A fitted model's guesses for real and hypothetical materials (not first-principles results).

1. Ca<sub>3</sub>PuTe<sub>4</sub> in P4/mmm, no. 123, (112) facet: ML-r2SCAN+rVV10 specific surface energy 0.57 J m⁻²
2. Mg<sub>2</sub>BeS<sub>3</sub> in Cc, no. 9, (010) facet: ML-r2SCAN meta-GGA ionisation energy 6.60 eV
3. AgCu<sub>2</sub>SbSe<sub>4</sub> in I-42m, no. 121, neutral selenium-site vacancy, Se-rich: ML-r2SCAN+rVV10 formation enthalpy 1.02 eV
4. Zr<sub>3</sub>TiC<sub>4</sub> in Cmmm, no. 65, (201) facet: ML-RPBE ΔE_H (RPBE) -0.59 eV
5. monolayer PdSe2 on TiS2: ML-r2SCAN+rVV10 with HSE06 band edges (remark: this method failed a lab check) electron barrier height 1.77 eV
6. Al0.4375Ga0.5625P0.6875Sb0.3125/Si0.875Ge0.125 on Ge(110): ML-HSE06 + spin-orbit coupling (remark: this method failed a lab check) band offset CBM(second layer) − CBM(first layer) -0.47 eV
7. Mg<sub>2</sub>SiS<sub>4</sub> in I-42m, no. 121: ML-B3LYP static dielectric constant κ 6.07
8. RbLiSeO<sub>4</sub> in P6<sub>3</sub>, no. 173, neutral oxygen-site vacancy, O-rich: ML-r2SCAN+U formation enthalpy 1.78 eV
9. MoAs2Se2 in C222: ML-r2SCAN+rVV10 predicted band gap E<sub>g</sub> 0.79 eV
10. YAl<sub>7</sub>P<sub>8</sub> in Cm, no. 8, phosphorus-site vacancy: ML-DD-RSH-CAM (remark: further charges may be stable) E(+/0) - E<sub>VBM</sub> 1.75 eV
11. FeCoAl<sub>3</sub> in R3m, no. 160, (11-20) facet: ML-r2SCAN+rVV10 WF 4.70 eV
12. Bi<sub>2</sub>Te<sub>3</sub> in P6<sub>3</sub>mc, no. 186, temperature: 300: ML-r2SCAN+rVV10 direction-averaged phonon thermal conductivity of the isotopically pure crystal at 300 K from the Boltzmann transport equation with r2SCAN 1.53 W/(m·K)
13. Ga4SnTe4 in I-4, (110) surface: ML-r2SCAN meta-GGA ionisation energy 5.13 eV
14. LiB<sub>4</sub>CN<sub>3</sub> in Cmcm, no. 63, (011) facet: ML-r2SCAN meta-GGA ionisation energy 4.83 eV
15. C14H10MnN6Te in C2/m: ML-r2SCAN+rVV10 electron effective mass m* 4.6 m_e
16. junction between In<sub>0.4375</sub>Ga<sub>0.5625</sub>As<sub>0.375</sub>Sb<sub>0.625</sub> and In<sub>0.5</sub>Al<sub>0.5</sub>As<sub>0.5</sub>Sb<sub>0.5</sub> on a (001) GaSb substrate: ML-HSE06 + spin-orbit coupling (remark: this method failed a lab check) band offset VBM(first layer) − VBM(second layer) 0.34 eV
17. Al<sub>9</sub>Fe<sub>15</sub>Cu<sub>6</sub>Au<sub>5</sub> in Cmmm, no. 65: ML-r2SCAN meta-GGA predicted band gap E<sub>g</sub> 0.00 eV
18. Al<sub>2</sub>O<sub>3</sub>(100) (β-gallia structure)–Na(110) interface: ML-r2SCAN+rVV10 (remark: this method failed a lab check) work of separation 0.30 J m⁻²
19. BaAg<sub>4</sub>SbP<sub>2</sub> in P4/mmm, no. 123, (100) facet: ML-r2SCAN meta-GGA WF 4.21 eV
20. amorphous gallium-silicon-arsenic-selenium (7 at.% Ga, 11 at.% Si, 22 at.% As and 60 at.% Se): ML-r2SCAN+D3 (remark: a learned potential made the glass) predicted bandgap without tail states 1.84 eV
21. VO(AsO<sub>4</sub>) in P4/nmm, no. 129: ML-r2SCAN+rVV10 electron effective mass m* 4.7 m_e
22. MgMnGe in P4/nmm: ML-r2SCAN meta-GGA bulk elastic modulus 66 GPa
23. ScZrGaAl in P2/m, no. 10, pair of Ga_Zr and Zr_Ga antisite defects, charge: 0: ML-r2SCAN meta-GGA site-exchange energy for two neighboring atoms 1.29 eV
24. InMo2N3 in P-3m1: ML-r2SCAN meta-GGA bulk elastic modulus 234 GPa